Estimates for ideal, clean interfaces

hexagonal YB2 (10-11)/monoclinic ScTaO4 (110) junction; ML-estimated r2SCAN+rVV10 (remark: this method failed a lab check: work of separation); interfacial work of separation: 1.39 J/m²
hexagonal Hf5Ge3 (0001)/rhombohedral PtTe (0001) junction; ML-estimated r2SCAN+rVV10; interfacial work of separation: 2.01 J/m²
tetragonal SrTiN2 (001)/orthorhombic SiS2 (110) junction; ML-estimated r2SCAN+rVV10; interfacial work of separation: 0.32 J/m²
tetragonal BaTiO3 (100)/tetragonal BaSrTi2O6 (110) [perovskite (100)] junction; ML-estimated r2SCAN+rVV10; interfacial work of separation: 2.74 J/m²
hexagonal Mg (10-10)/Mn5Si3-type Ti5Si3 (10-10) junction; ML-estimated r2SCAN+rVV10; interfacial work of separation: 2.25 J/m²
cubic BaMoO3 (111)/rhombohedral Sb (0001) junction; ML-estimated r2SCAN+rVV10; interfacial work of separation: 1.33 J/m²
orthorhombic CoB (210)/B2 NdCd (100) junction; ML-estimated r2SCAN+rVV10; interfacial work of separation: 3.67 J/m²
Pmmn Cu3Ge(001) on P4/mmm Ba2Nb5O9(001); ML-estimated r2SCAN+rVV10; interfacial work of separation: 1.37 J/m²
tetragonal Hf3Si2 (110)/hexagonal WS2 (0001) junction; ML-estimated r2SCAN+rVV10 (remark: this method failed a lab check: work of separation); interfacial work of separation: 1.58 J/m²